# Properties predicted by machine learning (not first-principles results)

Crystal	Symmetry	System	Functional	Remark	Charge-state transition level (+/0) referenced to the VBM [eV]
C3H7NO7Zn	P2_12_12_1, orthorhombic	Cl_O	ML-DFT-HSE06	further charges may be stable	3.02
scandium dioxide	Immm, orthorhombic	C_O	ML-r2SCAN with HSE06 band edges	further charges may be stable	2.26
oxovanadium(V) phosphate	Pmmn, orthorhombic	Li_i	ML-DFT-HSE06	further charges may be stable	2.26
SrB2S4	P2_1/c, monoclinic	N_S	ML-DFT-HSE06	further charges may be stable	0.50
Ca2As2Te6	R-3, rhombohedral	F_Te	ML-DFT-HSE06	further charges may be stable	0.42
Al2AsP	I-42d, tetragonal	V_As	ML-DFT-HSE06	further charges may be stable	1.45
GeAsS	Pnna	Au on S's site	ML-r2SCAN+rVV10 with HSE06 band edges	further charges may be stable	0.92
indium(II) oxide	I4/mmm, tetragonal	N_O	ML-r2SCAN with HSE06 band edges	further charges may be stable	0.14
Tl3Bi3NpS8	R-3m, rhombohedral	S_Np	ML-DD-RSH-CAM	further charges may be stable	0.35
thallous formate	Pnna, orthorhombic	Sb_Tl	ML-r2SCAN with HSE06 band edges	further charges may be stable	2.75
RbTl2VSe4	I-42m, tetragonal	v_V	ML-DD-RSH-CAM	further charges may be stable	0.87
Si27As4	I4_1md, tetragonal	vanadium replacing Si	ML-r2SCAN with HSE06 band edges	further charges may be stable	0.15
MgBe2AlP3	P63	P vacancy	ML-DD-RSH-CAM	further charges may be stable	1.51
Mg2HgCdS4	I-42m	Sc on Cd's site	ML-r2SCAN with HSE06 band edges	further charges may be stable	2.54
Na4Ca2MgSi2N6	C2/m	Al on Mg's site	ML-r2SCAN with HSE06 band edges	further charges may be stable	3.17
PbSbSeSF	C2/m	interstitial H	ML-r2SCAN+rVV10 with HSE06 band edges	further charges may be stable	1.30
Cd3SeS2	Fdd2, orthorhombic	F_Se	ML-DFT-HSE06	further charges may be stable	1.88
terbium pyrogermanate (Tb2Ge2O7)	No. 12	Tb on the Ge site	ML-r2SCAN with HSE06 band edges	further charges may be stable; 4f levels left out	0.84
Ca2MgAs2	Cmc2_1, orthorhombic	Al_Mg	ML-DFT-HSE06	further charges may be stable	1.89
weberite-type Y3TaO7	C222_1, orthorhombic	Gd_Ta	ML-DFT-HSE06	further charges may be stable; 4f levels left out	0.59
ScAl7N8	Cm	interstitial Al	ML-r2SCAN with HSE06 band edges	further charges may be stable	4.49
magnesium selenide	F-43m, cubic	Mg_Se	ML-r2SCAN with HSE06 band edges	further charges may be stable	2.68
C5H9N3	P2_1/c, monoclinic	C_N	ML-DFT-HSE06	further charges may be stable	0.81
KSb	P2_1/c, monoclinic	As_Sb	ML-r2SCAN+rVV10 with HSE06 band edges	further charges may be stable	0.06
lutetium orthotantalate	P2/c, monoclinic	W_Ta	ML-r2SCAN with HSE06 band edges	further charges may be stable	3.85
lithium nickel dioxide	Pmmn, orthorhombic	V_O	ML-DFT-HSE06	further charges may be stable	1.04
Cd2TeSe	I-42d, tetragonal	vanadium replacing Cd	ML-DFT-HSE06	further charges may be stable	0.93
La18TmBi7O39	R3, rhombohedral	F_O	ML-DFT-HSE06	further charges may be stable; 4f levels left out	3.08
Fr2GeF6	P-3m1, trigonal	F_i	ML-DFT-HSE06	further charges may be stable	1.25
BaF2	Fm-3m	Cs on Ba's site	ML-DD-RSH-CAM	further charges may be stable	2.69
BaMg2P2	P-3m1	Ti on Mg's site	ML-DD-RSH-CAM	further charges may be stable	1.37
AgIn2PSe2	I-4m2, tetragonal	Mn_In	ML-r2SCAN+rVV10 with HSE06 band edges	further charges may be stable	0.12